Surrogate-model predictions

According to ML-hybrid DFT (HSE06), a nearest-neighbor Be_Hf–Si_Hf pair in monoclinic hafnium dioxide has an association energy (Be_Hf• + Si_Hf× → (Be_Hf–Si_Hf)•, positive = bound) of 1.32 eV. According to estimated hybrid DFT (HSE06), Be on C's site next to N on C's site in 4H-SiC (P63mc) (remark: shallow levels aren't counted) has a (+1/0) CTL above the VBM of 0.5 eV.